Values estimated by a neural network for possibly hypothetical materials (not simulated directly).

We ran ML-r²SCAN on Sc3InS6 (C2/c) and found that its total (electronic + ionic) dielectric constant is 22.4.
When Ge₃AsP₂ (Pmna) is calculated with ML-r2SCAN and r2SCAN+rVV10, the total (electronic + ionic) dielectric constant is 12.0.
We ran ML-r²SCAN on Ag3BiO3 (C2/m) and found that its total (electronic + ionic) dielectric constant is 15.3.
We ran ML-r2SCAN and r2SCAN+rVV10 on Au₂O₃ (gold oxide) (Cmcm) and found that its total (electronic + ionic) dielectric constant is 9.0.
We ran ML-r²SCAN on LaInN₂ (lanthanum indium nitride) (Pna2₁) and found that its total (electronic + ionic) dielectric constant is 16.5.
When Sr₃TiMo₂O₉ (strontium titanium molybdenum oxide) (C2) is calculated with ML-r2SCAN+U and PBEsol+U, the total (electronic + ionic) dielectric constant is 41.0.
We ran ML-r2SCAN+U and HSE06 on Tl₃In₃O₈ (thallium indium oxide) (C2/m) and found that its total (electronic + ionic) dielectric constant is 19.4.
We ran ML-r2SCAN+U and HSE06 on NaMnGe2MoP2O13 (C2/c) and found that its total (electronic + ionic) dielectric constant is 10.2.
When Li₂GeTe₃ (Cc) is calculated with ML-r2SCAN and r2SCAN+rVV10, the total (electronic + ionic) dielectric constant is 9.9.
When Li₃B₃Te₂O₁₂ (Ia3̄d) is calculated with ML-r2SCAN+rVV10, the total (electronic + ionic) dielectric constant is 9.2.
We ran ML-r²SCAN on Cs5Ta2V3O10F10 (Cm) and found that its total (electronic + ionic) dielectric constant is 14.5.
When NdY₄Hf₂Mn₂Ni₂O₁₇ (R3c) is calculated with ML-r2SCAN+U+rVV10 and HSE06, the total (electronic + ionic) dielectric constant is 21.8.
We ran ML-r²SCAN on Mg₆Se₅S (C2/m) and found that its total (electronic + ionic) dielectric constant is 17.5.
We ran ML-r2SCAN+U, with HSE06's ε∞ on Ni₃PtO₅ (nickel platinum oxide) (C2/m) and found that its total (electronic + ionic) dielectric constant is 9.8.
We ran ML-r2SCAN and HSE06 on Gd₂HfS₅ (gadolinium hafnium sulfide) (Pnma) and found that its total (electronic + ionic) dielectric constant is 17.6.
We ran ML-r²SCAN on Mn3Cr7Ag14P2O36 (P212121) and found that its total (electronic + ionic) dielectric constant is 11.7.